| Crystal | Space group | Theory | C13 [GPa] |
|---|---|---|---|
| orthorhombic As2F2Gd4O11Sb2 | Pmc21 | ML-r2SCAN | 50 |
| ZnSeO4 | P2/c | ML-r2SCAN | 105 |
| Ba2CuN | P4/mmm | ML-r²SCAN+rVV10 | 21 |
| tetragonal SeSi4Ti3 | I-4m2 | ML-r2SCAN | 62 |
| trigonal Cu2RhSi2 | P-3m1 | ML-r2SCAN | 112 |
| Ti5Al3 | I4/mcm | ML-r2SCAN | 58 |
| orthorhombic Ag2CdIn2Sn | Fmm2 | ML-r2SCAN | 49 |
| tetragonal LaSn2Sr | P4/mmm | ML-r2SCAN | 29 |
| triclinic Ag6Ca3Ge3La4O22Sb2 | P-1 | ML-r2SCAN | 71 |
| orthorhombic Ca2MgS5Zr | Cmc21 | ML-r²SCAN+rVV10 | 30 |
| MgIrPb | P-62m | ML-r2SCAN | 82 |
| monoclinic In3TeY | P21/m | ML-r²SCAN+rVV10 | 30 |
| Cu2SbGe | P21/m | ML-r2SCAN | 65 |
| monoclinic Be3NbY | P21/m | ML-r2SCAN | 58 |
| orthorhombic AgLa2ScTe5 | Cmc21 | ML-r2SCAN | 40 |
| MnMo2Sr3(PO4)6 | P1 | ML-r²SCAN+U | 46 |
| trigonal GeLaSi4Ti6 | P3 | ML-r2SCAN | 67 |
| monoclinic Cr2O8SrTi2 | Cc | ML-r2SCAN | 110 |
| orthorhombic Co5Ni | Amm2 | ML-r2SCAN | 142 |
| triclinic FOSr | P-1 | ML-r2SCAN | 49 |
| CaCoPd | Imma | ML-r2SCAN | 73 |
| tetragonal Hg6S3Se8Te | P4322 | ML-r2SCAN | 22 |
| rhombohedral BaLaNi17 | R-3 | ML-r2SCAN | 86 |
| rhombohedral Au10Li5Si6 | R-3m | ML-r2SCAN | 65 |
| tetragonal LaPt5Sc3Sn2Sr2 | P4/mmm | ML-r2SCAN | 63 |
| tetragonal NiRh4Ta5 | P4/mmm | ML-r2SCAN | 192 |
| orthorhombic AgBaScSe3 | Cmcm | ML-r2SCAN | 30 |
| As10H11N3O | Cc | ML-r²SCAN+rVV10 | 8 |
| monoclinic Ca4Ga2Ir5Rh5Y4 | C2/m | ML-r2SCAN | 83 |
| triclinic Al4Gd4HgP8Se2Zn | P-1 | ML-r2SCAN | 44 |
| monoclinic Ge2LaLiO6 | C2/c | ML-r²SCAN+U | 59 |
| hexagonal Fe3Ta2V | P63/mmc | ML-r2SCAN | 121 |